Sr(CrO3)Cl [Pnma, no. 62] (T/K = 300) was studied in ML-r²SCAN, where its κL,c equals 1.4 W/(m·K). Within ML-r²SCAN+U, BaBi3Sc3TiO12 [R3, no. 146] (T/K = 300) is found to have a κL,c of 1.9 W/(m·K). Within ML-r²SCAN, KScOF2 [P4/mmm, no. 123] (T/K = 300) is found to have a κL,c of 6 W/(m·K). K3Cd3As4P3 [Pnma, no. 62] (T/K = 300) was studied in ML-r²SCAN+rVV10, where its κL,c equals 0.8 W/(m·K). AlSeF [Ibca, no. 73] (T/K = 300) was studied in ML-r²SCAN, where its κL,c equals 5 W/(m·K). Within ML-r²SCAN+rVV10, LaBP2 [Pm, no. 6] (T/K = 300) is found to have a κL,c of 4 W/(m·K). Within ML-r²SCAN, BiY3O6 [P-3m1, no. 164] (T/K = 300) is found to have a κL,c of 2.5 W/(m·K). Nd3CuGeS7 [P6_3, no. 173] (T/K = 300) was studied in ML-r²SCAN+rVV10, where its κL,c equals 2.9 W/(m·K). NaHSeS3 [P2_12_12_1, no. 19] (T/K = 300) was studied in ML-r²SCAN, where its κL,c equals 0.6 W/(m·K). Within ML-r²SCAN+rVV10, LaB2O3F2 [P31m, no. 157] (T/K = 300) is found to have a κL,c of 2.6 W/(m·K). FeInIrO6 [P-31c, no. 163] (T/K = 300) was studied in ML-r²SCAN+U, where its κL,c equals 6 W/(m·K). In3FeAlS7 [Pmc2_1, no. 26] (T/K = 300) was studied in ML-r²SCAN, where its κL,c equals 2.0 W/(m·K). Within ML-r²SCAN, Fr3(B12H12)Br [R-3m] (at 300 K) is found to have a κL,c of 0.8 W/(m·K). Within ML-r²SCAN+rVV10, Al3Zn9BAs9P [P-1, no. 2] (T/K = 300) is found to have a κL,c of 6 W/(m·K). CaZnSi2O6 [C2/c, no. 15] (T/K = 300) was studied in ML-r²SCAN, where its κL,c equals 7 W/(m·K). Within ML-r²SCAN, Hg2H3Br [P-3m1, no. 164] (T/K = 300) is found to have a κL,c of 0.7 W/(m·K).